Values estimated by a neural network for possibly hypothetical materials

compound; symmetry; theory; result
GaO12Ti3Tl9; Pm, No. 6; ML-r²SCAN; ε_∞ 5.51
MgO4Ti2; Cm, No. 8; ML-HSE06; ε_∞ 4.60
B3GeH3IrLi2; I4_1md, No. 109; ML-r²SCAN; ε_∞ 9.6
Mg2Zn4Sn6As3P9; P2/m; ML-r²SCAN; electronic part of the relative permittivity at the r²SCAN level 11.3
Cs5F14Si2; Fm-3m, No. 225; ML-r²SCAN; electronic part of the relative permittivity at the r²SCAN level 2.11
I4Li2Zn; Fmmm, No. 69; ML-r²SCAN; electronic part of the relative permittivity at the r²SCAN level 3.91
In2PPt2RhSe3; P2_1, No. 4; ML-r²SCAN; electronic part of the relative permittivity at the r²SCAN level 20.0
F2O23Si10Zn4; C2, No. 5; ML-r²SCAN; ε_∞ 2.32
K2ThSi3O9; P63/m; ML-r²SCAN; ε_∞ 2.64
ZnCdSb2O7; Fd-3m; ML-r²SCAN; ε_∞ 4.16
CaAgI3; C2/m; ML-r²SCAN; ε_∞ 3.86
Al2BiSe4; P2, No. 3; ML-HSE06+D3; ε_∞ 6.85
Mg3O9Sn2Ti; P-1, No. 2; ML-r²SCAN; electronic part of the relative permittivity at the r²SCAN level 3.99
F5KSTiZn; Imma, No. 74; ML-PBE0; ε_∞ 2.64
(O2)ScF5; C2; ML-HSE06; ε_∞ 2.32
Sr4Ta2O9; P-3c1; ML-r²SCAN; ε_∞ 3.53
HgSSe; P3m1, No. 156; ML-HSE06; ε_∞ 8.9
Na6Sr2Si6PbO18; P21; ML-HSE06; ε_∞ 2.61
ORb2; R-3m, No. 166; ML-r²SCAN and r²SCAN+rVV10; ε_∞ 3.26
MgO4Se; P-3m1, No. 164; ML-HSE06, on the structure from r²SCAN+U; ε_∞ 2.66
La3NTe3; C2/m, No. 12; ML-HSE06; ε_∞ 7.71
Ga2Gd2Na2SiTe9; Imm2, No. 44; ML-r²SCAN and r²SCAN+rVV10; ε_∞ 8.2
KMoNaO4; Cc, No. 9; ML-HSE06; ε_∞ 2.47
AgCoSe2; C2/c, No. 15; ML-r²SCAN and r²SCAN+rVV10; ε_∞ 16.2
AuCsF4; I4/mcm, No. 140; ML-r²SCAN and HSE06; ε_∞ 2.22
GaLuO3; P-3, No. 147; ML-HSE06; ε_∞ 3.75
PbMo4Re2Se2S6; P-1; ML-r²SCAN and r²SCAN+rVV10; ε_∞ 14.2
Ag2ZnGeTeS3; Pmc21; ML-HSE06; ε_∞ 6.62
Ag3(SO4)F; P-43m; ML-HSE06; ε_∞ 3.07
Ca18HgO27Sr8; R-3m, No. 166; ML-r²SCAN; electronic part of the relative permittivity at the r²SCAN level 3.59
Al3LiNi6O12; P6_3mc, No. 186; ML-r²SCAN; ε_∞ 7.03
Cs2LiNbS4; Fddd; ML-r²SCAN; electronic part of the relative permittivity at the r²SCAN level 3.49